Machine-learning estimates, not calculations

estimated r²SCAN gives diffusion of the La(Ti)-V(Ti) complex in hcp titanium a migration barrier of 1.1 eV.
ML-predicted r²SCAN gives C migration by the interstitial mechanism in HfSiO4 (I41/amd) (zircon-type, charge +2) a migration barrier of 1.6 eV.